ordered Zr₀.₇₅Ti₀.₂₅In (P4/mmm), (111) face by ML-r2SCAN meta-GGA → work function 4.10 eV